{"compound": "Rb2TeCl2F4", "space_group": "P-1", "system": "V_Cl", "method": "ML-DD-RSH-CAM", "remark": "further charges may be stable", "transition level ε(0/+) measured from the VBM [eV]": 3.95}
{"compound": "ZnBSe2", "space_group": "Pna2_1", "system": "Se_B", "method": "ML-r2SCAN with HSE06 band edges", "remark": "further charges may be stable", "transition level ε(0/+) measured from the VBM [eV]": 0.77}
{"compound": "CdGeN2", "space_group": "I-42d", "system": "Sb_Ge", "method": "ML-r2SCAN with HSE06 band edges", "remark": "further charges may be stable", "transition level ε(0/+) measured from the VBM [eV]": 2.02}
{"compound": "K2GeF6", "space_group": "P-3m1", "system": "S on F's site", "method": "ML-HSE06", "remark": "further charges may be stable", "transition level ε(0/+) measured from the VBM [eV]": 3.63}